Estimated by a model fitted to DFT

- Pm-3m PrHg(100) on Fm-3m LaMg3(110): ML-predicted r2SCAN+rVV10 work of separation 1.8 J/m²
- zinc-blende ZnTe(100) grown on cubic NaCl(100): ML-predicted r2SCAN+rVV10 work of separation 0.23 J/m²
- half-Heusler ZrCoBi(100) grown on tetragonal K2UO4(001): ML-predicted r2SCAN+rVV10 work of separation 0.98 J/m²
- Im-3m W(100) on I4/mcm CoSn2(110): ML-predicted r2SCAN+rVV10 work of separation 3.8 J/m²
- cubic CdSe(111)A grown on corundum-type Mg4Nb2O9(0001): ML-predicted r2SCAN+rVV10 work of separation 0.65 J/m²
- Pnma Pt2Ge3(100) on P4/mbm YB4(110): ML-predicted r2SCAN+rVV10 work of separation 3.07 J/m²
- tetragonal InGaSb2(112) [zincblende (110)] grown on cubic SnF3(100): ML-predicted r2SCAN+rVV10 work of separation 0.44 J/m²
- film of La(001) on Mo-terminated CuAl2-structured Mo2B(001): ML-predicted r2SCAN+rVV10 (remark: this method has passed no lab check, and failed one on pairs that react) work of separation 2.9 J/m²
- I41/amd TbVO4(110) on F-43m CuI(110): ML-predicted r2SCAN+rVV10 work of separation 0.37 J/m²
- Ga(010) on MoSi2(001) (molybdenum disilicide structure): ML-predicted r2SCAN+rVV10 (remark: this method has passed no lab check, and failed one on pairs that react) work of separation 2.15 J/m²
- bcc Cs(110) grown on TaN(10-10) (P-6m2): ML-predicted r2SCAN+rVV10 work of separation 1.12 J/m²
- tetragonal Ba2OTe(001) grown on tetragonal SnF4(001): ML-predicted r2SCAN+rVV10 work of separation 0.33 J/m²
- cubic YPt3(100) grown on hexagonal VB2(10-12): ML-predicted r2SCAN+rVV10 work of separation 4.89 J/m²
- F-43m NbFeSb(110) on P-3m1 Ge2Sb2Te5(0001): ML-predicted r2SCAN+rVV10 work of separation 1.18 J/m²
- cubic CoSi2(110) grown on antiperovskite K3OI(110): ML-predicted r2SCAN+rVV10 (remark: this method failed a lab check: work of separation) work of separation 0.59 J/m²
- P6/mmm CoSn(10-10) on Fm-3m VN(100): ML-predicted r2SCAN+rVV10 work of separation 1.83 J/m²
- rhombohedral RbLuO2(10-14) grown on rhombohedral RbHoSe2(10-14): ML-predicted r2SCAN+rVV10 work of separation 0.68 J/m²
- orthorhombic V3B4(001) grown on fcc Th(111): ML-predicted r2SCAN+rVV10 work of separation 3.64 J/m²
- cubic Co2MnGa(110) grown on hexagonal Zr5Si3(10-10): ML-predicted r2SCAN+rVV10 work of separation 3.9 J/m²
- cubic TaC(100) grown on trigonal BaMg2P2(0001): ML-predicted r2SCAN+rVV10 (remark: this method failed a lab check: work of separation) work of separation 0.96 J/m²
- tetragonal HfO2(100) grown on γ-Sr2GeSe4(100): ML-predicted r2SCAN+rVV10 work of separation 0.92 J/m²
- I4/mmm Ba2SnO4(001) on Fm-3m CaF2(110): ML-predicted r2SCAN+rVV10 work of separation 0.58 J/m²
- cubic Ir3Ge7(110) grown on orthorhombic ZrGe2(010): ML-predicted r2SCAN+rVV10 work of separation 2.41 J/m²
- bcc Li(100) grown on cubic ZnS(100): ML-predicted r2SCAN+rVV10 (remark: this method failed a lab check: work of separation) work of separation 1.66 J/m²
- fcc Pd(111) grown on InSe(0001) (P63/mmc): ML-predicted r2SCAN+rVV10 (remark: this method failed a lab check: work of separation) work of separation 1.05 J/m²
- Cmcm CaTi2O4(001) on Pca21 ZrO2(110): ML-predicted r2SCAN+rVV10 (remark: this method failed a lab check: work of separation) work of separation 1.92 J/m²
- orthorhombic ScSi(111) grown on cubic CdF2(111): ML-predicted r2SCAN+rVV10 (remark: this method failed a lab check: work of separation) work of separation 1.51 J/m²
- Ag(001) on ZrSi2(001) (C49 structure): ML-predicted r2SCAN+rVV10 (remark: this method has passed no lab check, and failed one on pairs that react) work of separation 2.08 J/m²
- P-31c Ti6O(10-10) on P-3m1 CaMg2N2(0001): ML-predicted r2SCAN+rVV10 (remark: this method failed a lab check: work of separation) work of separation 2.27 J/m²
- hexagonal MoC(10-10) grown on orthorhombic NbB(010): ML-predicted r2SCAN+rVV10 work of separation 5.49 J/m²
- cubic BaMoO3(110) grown on tetragonal InGaP2(112) [zincblende (110)]: ML-predicted r2SCAN+rVV10 (remark: this method failed a lab check: work of separation) work of separation 1.21 J/m²
- Pm-3m Fe4N(110) on Cmcm TiSi2(021): ML-predicted r2SCAN+rVV10 work of separation 3.9 J/m²